| formula | functional | remark | density [g/cm³] |
|---|---|---|---|
| amorphous Hf39Al21Ta20Zr20 oxide | ML-r2SCAN+rVV10 | a learned potential made the glass | 7.34 |
| In24.8Al12.6Zn3.3O59.3 glass | ML-r2SCAN+rVV10 | a learned potential made the glass | 5.77 |
| Ga20.2Ti19.4O43.5N16.9 glass | ML-r2SCAN+rVV10 | a learned potential made the glass | 4.63 |
| Hf26.5B7.4Na1.4O64.7 glass | ML-r2SCAN+rVV10 | a learned potential made the glass | 8.08 |
| Si21.5P8.8Mg2.3O67.4 glass | ML-r2SCAN+rVV10 | a learned potential made the glass | 2.33 |
| Si39.1Ga3.4O5.7N51.7 glass | ML-r2SCAN+rVV10 | a learned potential made the glass | 3.16 |
| amorphous Zn73Zr18W9 oxide | ML-r2SCAN+rVV10 | a learned potential made the glass | 5.86 |
| amorphous Si43Sr30Hf27 oxide | ML-r2SCAN+rVV10 | a learned potential made the glass | 4.85 |
| germanium-silicon-selenium glass (6 at.% Ge, 27 at.% Si and 67 at.% Se) | ML-r2SCAN+rVV10 | a learned potential made the glass | 3.39 |
| Si21.7P8.7K3O66.6 glass | ML-r2SCAN+rVV10 | a learned potential made the glass | 2.31 |
| Hf16.7Si12.2B8.2O48.4N14.5 glass | ML-r2SCAN+rVV10 | a learned potential made the glass | 5.86 |
| amorphous Co75Sr25 oxide | ML-r2SCAN+rVV10 | a learned potential made the glass | 5.19 |
| molybdenum-cobalt-silicon-boron glass (54 at.% Mo, 3 at.% Co, 7 at.% Si and 36 at.% B) | ML-DFT-r2SCAN | a learned potential made the glass | 8.30 |
| arsenic-antimony-selenium glass (37 at.% As, 35 at.% Sb and 28 at.% Se) | ML-r2SCAN+rVV10 | a learned potential made the glass | 5.33 |
| amorphous As15Te78S7 | ML-r2SCAN+rVV10 | a learned potential made the glass | 5.44 |
| glassy tantalum-aluminum-silicon (64 at.% Ta, 18 at.% Al and 18 at.% Si) | ML-DFT-r2SCAN | a learned potential made the glass | 12.46 |